Estimates for ideal, clean interfaces

[ML-estimated r2SCAN+rVV10] V3Sn(111) (Pm-3n)/Ir(111) (Fm-3m) junction: work of separation W_sep = 5.39 J m⁻²
[ML-estimated r2SCAN+rVV10] CrB(010) (Cmcm)/SrSe(100) (Fm-3m) junction (remark: this method failed a lab check: work of separation): work of separation W_sep = 1.36 J m⁻²
[ML-estimated r2SCAN+rVV10] Be(0001) (P63/mmc)/Ba3As2O8(0001) (R-3m) junction (remark: this method failed a lab check: work of separation): work of separation W_sep = 0.39 J m⁻²
[ML-estimated r2SCAN+rVV10] NbSi2(0001) (P6222)/CuAl2(110) (I4/mcm) junction: work of separation W_sep = 3.29 J m⁻²
[ML-estimated r2SCAN+rVV10] LaP(100) (Fm-3m)/Sb2Se3(100) (Pnma) junction: work of separation W_sep = 0.44 J m⁻²
[ML-estimated r2SCAN+rVV10] Nd2O3(01-11) (P-3m1)/ZnPtF6(01-12) (R-3) junction: work of separation W_sep = 1.46 J m⁻²
[ML-estimated r2SCAN+rVV10] Os(0001)/N-terminated Ta2N(11−21) (remark: this method has passed no lab check, and failed one on pairs that react): work of separation W_sep = 3.6 J m⁻²
[ML-estimated r2SCAN+rVV10] BaAg2(011) (Imma)/Zr(10-11) (P63/mmc) junction: work of separation W_sep = 1.9 J m⁻²
[ML-estimated r2SCAN+rVV10] VB(001) (Cmcm)/RuB2(100) (Pmmn) junction: work of separation W_sep = 5.03 J m⁻²
[ML-estimated r2SCAN+rVV10] TaO2(110) (P42/mnm)/ZnAs(001) (Pbca) junction (remark: this method failed a lab check: work of separation): work of separation W_sep = 0.78 J m⁻²
[ML-estimated r2SCAN+rVV10] CoAl(110)/zinc blende-structured BN(110) (remark: this method failed its lab check): work of separation W_sep = 2.08 J m⁻²
[ML-estimated r2SCAN+rVV10] Pm-3m PdCu3(110) on F-43m InSb(110) (remark: this method failed a lab check: work of separation): work of separation W_sep = 2.25 J m⁻²
[ML-estimated r2SCAN+rVV10] SrF2(110) (Fm-3m)/KBr(110) (Fm-3m) junction: work of separation W_sep = 0.36 J m⁻²
[ML-estimated r2SCAN+rVV10] YSi(001) (Cmcm)/TaN(100) (Fm-3m) junction: work of separation W_sep = 1.68 J m⁻²
[ML-estimated r2SCAN+rVV10] Nb3Al2C(100) (P4132)/Hf3Si2(100) (P4/mbm) junction: work of separation W_sep = 4.89 J m⁻²
[ML-estimated r2SCAN+rVV10] Cmce CoGe2(110) on P-62m SrAs(10-10) (remark: this method failed a lab check: work of separation): work of separation W_sep = 1.72 J m⁻²